Calculated results with some random noise added

| crystal | symmetry | case | theory | remark | result |
|---|---|---|---|---|---|
| diamond-cubic germanium | Fd-3m, cubic | Znᵢ diffusion, neutral | approximate DFT-r2SCAN | At the lowest form or the saddle a carrier is only weakly bound, and spreads over much of the supercell | migration barrier (in all three dimensions) 0.34 eV |
| corundum aluminum oxide | R-3c, rhombohedral | Coᵢ diffusion, +3 charge state | approximate DFT-r2SCAN | At the highest saddle the closed shell isn't the lowest electronic state; If the spin changes on the way, to 4 unpaired electrons, the barrier in r2SCAN in the smaller cell could be as low as 4.15 eV; If the spin changes on the way, to 2 unpaired electrons, the barrier in r2SCAN could be as low as 3.87 eV; If the spin changes on the way, to 2 unpaired electrons, the barrier in HSE06 could be as low as 3.60 eV | migration barrier (along [0 0 1]) 4.64 eV |
| rock-salt magnesia | Fm-3m, cubic | aluminum–vacancy pair moving on the magnesium sublattice, -1 charge state | approximate DFT-HSE06 | - | migration barrier (in all three dimensions) 2.06 eV |
| wurtzite gallium(III) nitride | P6₃mc, hexagonal | Wᵢ diffusion, +3 charge state, unpaired electrons: 1 | approximate DFT-HSE06 | - | migration barrier (within the (0 0 1) plane) 1.3 eV |
| polar orthorhombic hafnia | Pca2₁, orthorhombic | Siᵢ diffusion, +4 charge state | approximate DFT-HSE06 | - | migration barrier (along [0 0 1]) 1.95 eV |
| Si | Fd-3m | H migration by the interstitial mechanism, diamond-cubic, charge -1 | approximate DFT-HSE06 | - | migration barrier (in all three dimensions) 0.38 eV |
| SnO2 | P42/mnm | Mo migration by the interstitial mechanism, rutile, charge +3, unpaired electrons: 3 | approximate DFT-r2SCAN | At the lowest form or the saddle a carrier is only weakly bound, and spreads over much of the supercell; If the spin changes on the way, to 1 unpaired electrons, the barrier in r2SCAN could be as low as 1.38 eV; If the spin changes on the way, to 1 unpaired electrons, the barrier in HSE06 could be as low as 1.51 eV | migration barrier (along [1 0 0]) 1.43 eV |
| ZrSiO4 | I41/amd | S migration by the vacancy mechanism, zircon-type, on O's site, paired with a vacancy of O, charge 0 | approximate DFT-HSE06 | At the highest saddle the closed shell isn't the lowest electronic state | migration barrier (in all three dimensions) 4.31 eV |